All results below come from a machine-learned surrogate that estimates what the named method would give; none is a calculation or measurement. Some random noise has been added.

The energy of segregation (dopant at the optimal interface site minus dopant in the semiconductor) for one Ni atom in an interstitial position where amorphous Zr0.8Sc0.2O1.9 meets Ge(001) (remark: an idealized interface; a learned potential made the glass), according to ML-r2SCAN, is 0.1 eV.
ML-r2SCAN | the Cu/SiGe(110) interface with an interstitial Co atom (remark: an idealized interface) | energy of segregation (dopant at the optimal interface site minus dopant in the semiconductor) | about -1.5 eV
The ML-r2SCAN data give the bulk-to-interface segregation energy for an interface between ScP and Si(001) containing an extra Ta atom between lattice sites (remark: an idealized interface) as -0.1 eV.
Using ML-r2SCAN, we find that the best-site segregation energy for an extra Ta atom between lattice sites at an interface site in the VGe2/SiGe(110) stack (remark: an idealized interface) is -1.9 eV.
The ML-r2SCAN prediction for the interfacial segregation energy of the C interstitial at an interface site in the K (bcc)/Si(111) stack (remark: an idealized interface) is -1.3 eV.
With the ML-r2SCAN functional, the segregation energy per atom (most stable interface position minus a position inside the semiconductor) for substitutional Sb on the Ge site in the interfacial region of LaGe/Ge(001) (remark: an idealized interface) works out to -1.14 eV.
For an interface between Ir and SiGe(110) containing Sn at a site normally held by Si (remark: an idealized interface), the interface segregation energy expected from ML-r2SCAN is -0.3 eV.
The interfacial dopant segregation energy obtained with ML-r2SCAN for the Y5Ge3/Si(111) heterointerface hosting the W_i defect (remark: an idealized interface) is -2.2 eV.
The ML-r2SCAN value of the bulk-to-interface transfer energy (dopant energy at the best interface site minus that in the semiconductor) for substitutional Te on the Si site where YGa6 meets SiGe(001) (remark: an idealized interface) is -0.92 eV.
When an interstitial Li atom at the interface of Pb on Si(001) (remark: an idealized interface) is treated with ML-r2SCAN, the best-site segregation energy is -0.96 eV.
